Estimated by a model fitted to DFT

* titanium aluminide (101) [P4/mmm]/bismuth niobate (100) [Pnna] stack: ML-estimated r²SCAN+rVV10 (remark: this method failed a lab check: work of separation) work of separation W_sep 2.63 J m-2
* copper dialuminide (110) [I4/mcm]/pentamolybdenum trisilicide (110) [I4/mcm] stack: ML-estimated r²SCAN+rVV10 work of separation W_sep 3.3 J m-2
* Fm-3m LiF(100) on I41/a SrZnF4(001): ML-estimated r²SCAN+rVV10 work of separation W_sep 0.56 J m-2
* Nb3Pt (111) [Pm-3n]/Ag2GeS3 (100) [Cmc21] stack: ML-estimated r²SCAN+rVV10 (remark: this method failed a lab check: work of separation) work of separation W_sep 2.97 J m-2
* α-MoB-structured molybdenum monoboride (110) covered by iridium (111): ML-estimated r²SCAN+rVV10 (remark: this method has passed no lab check, and failed one on pairs that react) work of separation W_sep 4.57 J m-2
* zinc telluride (100) [F-43m]/lithium fluoride (100) [Fm-3m] stack: ML-estimated r²SCAN+rVV10 work of separation W_sep 0.27 J m-2
* praseodymium dihydride (110) [Fm-3m]/BiAlO3 (11-20) [R3c] stack: ML-estimated r²SCAN+rVV10 (remark: this method failed a lab check: work of separation) work of separation W_sep 2.7 J m-2
* I41/a SrAu2O4(110) on I-42d CuAlSe2(110): ML-estimated r²SCAN+rVV10 work of separation W_sep 1.73 J m-2
* iridium (111) [Fm-3m]/Zr2Se (010) [Pnnm] stack: ML-estimated r²SCAN+rVV10 work of separation W_sep 4.63 J m-2
* palladium monotelluride (10-11) [P63/mmc]/palladium (110) [Fm-3m] stack: ML-estimated r²SCAN+rVV10 work of separation W_sep 2.84 J m-2
* F-43m BeTe(110) on Pm-3m Ca3SnO(110): ML-estimated r²SCAN+rVV10 work of separation W_sep 0.5 J m-2
* TmAu (111) [Pm-3m]/V6C5 (0001) [P3112] stack: ML-estimated r²SCAN+rVV10 work of separation W_sep 3.55 J m-2
* CoPt (001) [P4/mmm]/thallium fluoride (100) [Pbcm] stack: ML-estimated r²SCAN+rVV10 (remark: this method failed a lab check: work of separation) work of separation W_sep 0.98 J m-2
* Pnma Ru2Si(001) on P4/nmm SmSF(001): ML-estimated r²SCAN+rVV10 (remark: this method failed a lab check: work of separation) work of separation W_sep 1.66 J m-2
* V3B4 (001) [Immm]/BaAg2 (112) [Imma] stack: ML-estimated r²SCAN+rVV10 work of separation W_sep 2.11 J m-2
* niobium digermanide (10-10) [P6222]/Pt3Ge (101) [I4/mcm] stack: ML-estimated r²SCAN+rVV10 work of separation W_sep 3.09 J m-2
* rock salt-structured barium oxide (110) covered by vanadium (110): ML-estimated r²SCAN+rVV10 (remark: this method failed a lab check: a work of adhesion's change between two substrates) work of separation W_sep 1.84 J m-2
* rutile-structured tin dioxide (110) covered by zirconium (0001): ML-estimated r²SCAN+rVV10 (remark: this method failed a lab check: a work of adhesion's change between two substrates) work of separation W_sep 4.62 J m-2
* tungsten mononitride (0001) [P-6m2]/aluminum phosphide (111)A [F-43m] stack: ML-estimated r²SCAN+rVV10 (remark: this method failed a lab check: work of separation) work of separation W_sep 3.69 J m-2
* LaPt2 (110) [Fd-3m]/yttrium scandate (001) [Pnma] stack: ML-estimated r²SCAN+rVV10 (remark: this method failed a lab check: work of separation) work of separation W_sep 1.88 J m-2
* I4/mmm Mn2Au(001) on Fd-3m Lu2Ti2O7(100): ML-estimated r²SCAN+rVV10 (remark: this method failed a lab check: work of separation) work of separation W_sep 1.41 J m-2
* Pm-3m Ti3AlC(100) on I4/mcm KN3(001): ML-estimated r²SCAN+rVV10 (remark: this method failed a lab check: work of separation) work of separation W_sep 1.67 J m-2
* LiPd (0001) [P-6m2]/aluminum fluoride (10-11) [R-3c] stack: ML-estimated r²SCAN+rVV10 (remark: this method failed a lab check: work of separation) work of separation W_sep 1.95 J m-2
* silver (110) [Fm-3m]/SrZn2P2 (0001) [P-3m1] stack: ML-estimated r²SCAN+rVV10 (remark: this method failed a lab check: work of separation) work of separation W_sep 1.26 J m-2
* TmTl (110) [Pm-3m]/lead (110) [Fm-3m] stack: ML-estimated r²SCAN+rVV10 work of separation W_sep 1.38 J m-2
* palladium monogermanide (101) [Pnma]/thorium (100) [Fm-3m] stack: ML-estimated r²SCAN+rVV10 work of separation W_sep 2.9 J m-2
* NbIr (101) [P4/mmm]/lead selenide (110) [Fm-3m] stack: ML-estimated r²SCAN+rVV10 (remark: this method failed a lab check: work of separation) work of separation W_sep 1.79 J m-2
* vanadium nitride (100) [Fm-3m]/zinc sulfide (10-10) [P63mc] stack: ML-estimated r²SCAN+rVV10 (remark: this method failed a lab check: work of separation) work of separation W_sep 0.6 J m-2
* V3Ge (111) [Pm-3n]/neodymium oxyselenide (0001) [P-3m1] stack: ML-estimated r²SCAN+rVV10 (remark: this method failed a lab check: work of separation) work of separation W_sep 2.49 J m-2
* barium hexafluorogermanate (10-10) [R-3m]/tin telluride (100) [Fm-3m] stack: ML-estimated r²SCAN+rVV10 work of separation W_sep 0.2 J m-2
* zinc orthostannate (011) [Imma] [spinel (111)]/magnesium silicon arsenide (100) [I-42d] stack: ML-estimated r²SCAN+rVV10 work of separation W_sep 2.66 J m-2
* YZn (100) [Pm-3m]/zirconium monotelluride (10-10) [P-6m2] stack: ML-estimated r²SCAN+rVV10 work of separation W_sep 1.87 J m-2